Machine-learning estimates, not calculations

Formula & Theory & Remark & Work of separation [J/m²] \\
\hline
Fm-3m CaF$_2$(111) with a Pnma Co$_2$Si(100) overlayer & ML-estimated r2SCAN+rVV10 & this method failed a lab check: work of separation & 1.22 \\
R-3m Ba$_3$Nb$_2$O$_8$(0001) with a P6$_3$/mmc Ti$_3$SiC$_2$(0001) overlayer & ML-estimated r2SCAN+rVV10 & this method failed a lab check: work of separation & 0.42 \\
Pb(111)/BaO-terminated BaSnO$_3$(001) (cubic perovskite type) interface & ML-estimated r2SCAN+rVV10 & this method failed a lab check: a work of adhesion's change between two substrates & 0.54 \\
Re(0001)/B-terminated TaB$_2$(0001) (aluminium diboride type) interface & ML-estimated r2SCAN+rVV10 & this method has passed no lab check, and failed one on pairs that react & 4.67 \\